Surrogate-model predictions

With ML-estimated HSE06, we obtain for the O_{C}–Be_{i} complex in 4H-silicon carbide (remark: shallow levels aren't counted) a (+/0) donor level above the valence band of 2.21 eV. With estimated HSE06, we obtain for the As_{Hf}–W_{Zr} complex in ordered Hf0.5Zr0.5O2 in No. 7 (chemically ordered alloy) (remark: shallow levels aren't counted) a (0/−) acceptor level above the valence band of 3.84 eV. Calculations on the Be_{Al}–Cu_{i} complex in α-alumina in No. 167 with ML-estimated HSE06 yield an association energy (Be_{Al}[−] + Cu_{i}[−] ⇌ (Be_{Al}-Cu_{i})[2−], > 0 is attractive) of 0.29 eV. Calculations on the Li_{Hf}–Zr_{Hf} complex in monoclinic hafnium oxide with ML-estimated HSE06 (remark: shallow levels aren't counted) yield a (0/−) acceptor level above the valence band of 1.12 eV. With ML-estimated HSE06, we obtain for diffusion of interstitial arsenic in GeO2 (germanium dioxide) in No. 152 (α-quartz, q = +1) a migration barrier of 0.94 eV. Calculations on the Sc_{Ga}–K_{i} complex in GaN (gallium nitride) with estimated HSE06 yield an association energy (Sc_{Ga}[0] + K_{i}[+] ⇌ (Sc_{Ga}-K_{i})[+], > 0 is attractive) of 0.15 eV. Calculations on the Nb_{Si}–V_{Si} complex in Si (silicon) with ML-estimated HSE06 yield an association energy (neutral defects, > 0 is attractive) of 2.26 eV.